These calculated values have been blurred a little, so none is exact

diamond cubic Si (Fd-3m), Te on Si's site next to interstitial F by approximate HSE06 → charge-conserving binding energy for Te_Si(+2) + F_i(-1) → Te_Si–F_i(+1) 1.44 eV
4H-SiC, Ge on the Si site paired with S on the C site by approximate HSE06 → association energy for Ge_Si(0) + S_C(+2) → Ge_Si–S_C(+2) -0.35 eV
monoclinic HfO2, Si_Hf substitutional defect and Ti on the Hf sublattice on neighbouring sites by approximate HSE06 → complex binding energy, Si_Hf(+1) + Ti_Hf(0) → Si_Hf–Ti_Hf(+1) 0.56 eV
hafnon (HfSiO4), F on O's site next to F on O's site by approximate HSE06 (remark: the host may rearrange around F_O–F_O(-2); the host may rearrange around F_O(-1)) → stabilization energy of the pair in F_O(-1) + F_O(-1) → F_O–F_O(-2) -0.26 eV
monoclinic ZrO2, substitutional Ca on the Zr sublattice paired with a Sr_Zr substitution by approximate HSE06 (remark: the host may rearrange around Ca_Zr–Sr_Zr(+1); a lower state of Ca_Zr–Sr_Zr(+1) may be missing; the host may rearrange around Ca_Zr(0); the host may rearrange around Sr_Zr(+2)) → binding energy (positive if they attract) (Fermi level at the host's own trapped hole's level) 1.64 eV
β-Si3N4 (P63/m), nearest-neighbour pair of the Mg-on-Si substitution and the C-on-Si substitution by approximate HSE06 → binding energy (positive if they attract) (Fermi level at mid-gap) 0.94 eV
w-AlN, Ge at a site normally held by Al next to the N_i defect by approximate HSE06 → binding energy for Ge_Al(-1) + N_i(-1) → Ge_Al–N_i(-2) 1.57 eV
bixbyite Y2O3, complex of zirconium in place of one yttrium atom and a Zr_Y substitution by approximate HSE06 → binding energy associated with Zr_Y(+1) + Zr_Y(+1) → Zr_Y–Zr_Y(+2) -0.94 eV
wurtzite GaN (P63mc), H_i defect in the first coordination shell of C substituting for N by approximate HSE06 → binding energy for E_F pinned at the conduction band's bottom 0.75 eV
β-Ga2O3 (C2/m), Mg_Ga substitution beside substitutional carbon on the oxygen sublattice by approximate HSE06 (remark: the host may rearrange around C_O–Mg_Ga(+1); the host may rearrange around C_O(+2)) → fixed-charge binding energy (q = +1) 1.18 eV
α-quartz SiO2, Ga_Si-Zr_Si pair by approximate HSE06 → binding energy of the 0 complex 0.02 eV
wurtzite ZnO (P63mc), Ag on Zn's site next to Si on Zn's site by approximate HSE06 → binding energy (positive if they attract) (Ag_Zn(0) + Si_Zn(+2) → Ag_Zn–Si_Zn(+2)) 0.74 eV
cubic GaAs, Be on Ga's site next to Sn on Ga's site by approximate HSE06 → complex binding energy for total charge 0 0.46 eV
corundum (Al2O3), Zn on the Al sublattice in the first coordination shell of Si substituting for Al by approximate HSE06 → binding energy of the complex formed via Si_Al(-1) + Zn_Al(-1) → Si_Al–Zn_Al(-2) -0.49 eV
diamond, complex of the O-on-C substitution and substitutional As on the C site at nearest-neighbour separation by approximate HSE06 (remark: As_C–O_C(0) has rearranged away from the named sites) → pair binding energy for a Fermi level at mid-gap 2.44 eV
HfZrO4 (Pc), substitutional Al on the Hf sublattice next to a N_O substitution, an ordered alloy by approximate HSE06 (remark: Al_Hf–N_O(+4) has rearranged away from the named sites; the host may rearrange around N_O(+5); N_O(+5) may not be converged) → energy released by the reaction Al_Hf(-1) + N_O(+5) → Al_Hf–N_O(+4) 2.93 eV
diamond-cubic Ge, In at a site normally held by Ge and a single Ge vacancy side by side by approximate HSE06 → complex binding energy, In_Ge(-1) + v_Ge(-1) → In_Ge–v_Ge(-2) 1.19 eV
2H-WSe2 (P63/mmc), Ta on W's site next to a vacancy of W by approximate HSE06 → complex binding energy, Ta_W(-1) + v_W(-1) → Ta_W–v_W(-2) -0.29 eV
CuAu-I ordered InGaAs2 (P-4m2), V_As defect immediately neighbouring Be occupying one Ga site, an ordered alloy by approximate HSE06 → binding energy (positive if they attract) (Be_Ga(-1) + v_As(+1) + 2 h⁺ → Be_Ga–v_As(+2)) 0.69 eV
InGaZnO4 (P2/m), hydrogen atom at an interstitial site paired with an O_i interstitial, an ordered alloy by approximate HSE06 → binding energy associated with H_i(+1) + O_i(0) → H_i–O_i(+1) -0.28 eV
BN (F-43m), C on N's site next to Si on B's site by approximate HSE06 → binding energy with the Fermi level at the valence band's top -0.47 eV
bixbyite In2O3, 1NN complex of substitutional Ti on the In site with Ga at a site normally held by In by approximate HSE06 → charge-neutral pair binding energy 0.32 eV
2H-MoS2 (P63/mmc), Cl substituting for S next to Se on the S site by approximate HSE06 → energy lowering upon pairing, Cl_S(+1) + Se_S(0) → Cl_S–Se_S(+1) -0.05 eV